Estimates for ideal, clean interfaces

With estimated r2SCAN+rVV10, we obtain for the P4$_{2}$/nmc HfO$_{2}$ (100)/I-42d SiO$_{2}$ (110) interface a work per unit area to separate the interface into two free surfaces of 2.7 J m-2.
Calculations on the P-6m2 MoC (10-10)/I4/mcm CuAl$_{2}$ (110) interface with estimated r2SCAN+rVV10 yield a work per unit area to separate the interface into two free surfaces of 3.6 J m-2.
With estimated r2SCAN+rVV10, we obtain for Pbam Pb3O4(110) on R3m InSe(0001) a work per unit area to separate the interface into two free surfaces of 0.3 J m-2.
Calculations on the P6$_{4}$22 TaSi$_{2}$ (10-11)/I4/mmm In (001) interface with estimated r2SCAN+rVV10 yield a work per unit area to separate the interface into two free surfaces of 1.7 J m-2.
Calculations on P4/mmm SrNb4O6(001) on Pm-3m YPd3(111) with estimated r2SCAN+rVV10 yield a work per unit area to separate the interface into two free surfaces of 1.5 J m-2.
With estimated r2SCAN+rVV10, we obtain for the I4/mcm Mo$_{5}$Si$_{3}$ (110)/R-3m RbDyO$_{2}$ (10-14) interface (remark: this method failed a lab check: work of separation) a work per unit area to separate the interface into two free surfaces of 1.4 J m-2.
With estimated r2SCAN+rVV10, we obtain for the interface between Sc (0001) and Ta-terminated tungsten carbide-type TaN (0001) (remark: this method has passed no lab check, and failed one on pairs that react) a reversible work per unit area to separate the interface into two free surfaces of 4.2 J m-2.
Calculations on the Fd-3m C (100)/R-3m NaInS$_{2}$ (10-14) interface with estimated r2SCAN+rVV10 yield a work per unit area to separate the interface into two free surfaces of 1.7 J m-2.
Calculations on the R-3m KLuS$_{2}$ (0001)/Pmn2$_{1}$ Cu$_{2}$HgSiSe$_{4}$ (010) interface with estimated r2SCAN+rVV10 yield a work per unit area to separate the interface into two free surfaces of 0.4 J m-2.
Calculations on R3m NiS(11-20) on P4/nmm AgLaOS(001) with estimated r2SCAN+rVV10 (remark: this method failed a lab check: work of separation) yield a work per unit area to separate the interface into two free surfaces of 1 J m-2.
With estimated r2SCAN+rVV10, we obtain for Ni(111) on NaTaO3(120) (orthorhombic perovskite structure) (remark: this method failed a lab check: a work of adhesion's change between two substrates) a reversible work per unit area to separate the interface into two free surfaces of 1.1 J m-2.
Calculations on the Pm-3m AuZn (100)/R-3m B$_{6}$As (01-12) interface with estimated r2SCAN+rVV10 (remark: this method failed a lab check: work of separation) yield a work per unit area to separate the interface into two free surfaces of 2.5 J m-2.